Surrogate-model predictions

With estimated HSE06 hybrid DFT, we obtain for phosphorus on the indium site neighboring interstitial vanadium in indium monophosphide (remark: shallow levels aren't counted) a (+2/+3) charge transition level above the VBM of 0.29 eV.